formula; method; remark; work of separation [J/m2]
WS2 (0001) [P6_3/mmc]/Ba2BiSbO6 (11-20) [R-3] stack; ML-r2SCAN+rVV10; this method failed a lab check; 0.29